tetragonal C6H14N8O10S (space group P4_2/mcm); ML-PBEsol+U (remark: without LO-TO splitting); ω_max(Γ) 3498 cm-1
orthorhombic Bi3InO6 (space group Cmc2_1); ML-r²SCAN (remark: without LO-TO splitting); ω_max(Γ) 602 cm-1
monoclinic Rb2Zn2O3 (space group P2_1/c); ML-r²SCAN (remark: without LO-TO splitting); ω_max(Γ) 586 cm-1
tetragonal C10H6CaBr4F4 (space group I4_1/amd); ML-r2SCAN+rVV10 (remark: without LO-TO splitting); ω_max(Γ) 2938 cm-1